Calculated results with some random noise added

1. SrTiO3 [I4/mcm], In_i [+3], tetragonal: approximate HSE06 long-range migration barrier (in all three dimensions) 0.84 eV
2. ferroelectric orthorhombic HfO2, Mg at a site normally held by Hf and the Ti_Hf substitutional defect side by side: approximate HSE06 (remark: the host may rearrange around Mg_Hf–Ti_Hf(+1); a lower state of Mg_Hf–Ti_Hf(+1) may be missing; the host may rearrange around Mg_Hf–Ti_Hf(0)) +1/0 charge-state transition energy above the VBM 0.5 eV
3. α-quartz SiO2, Zr on Si's site next to interstitial Li: approximate HSE06 (remark: the host may rearrange around Zr_Si–Li_i(-1); the host may rearrange around Li_i(-1)) complex binding energy for total charge -1 1.46 eV
4. zinc-blende GaAs, H_i defect with substitutional N on the As site as its nearest neighbour: approximate HSE06 binding energy (positive if they attract) (N_As(0) + H_i(+1) + e⁻ → N_As–H_i(0)) 1.65 eV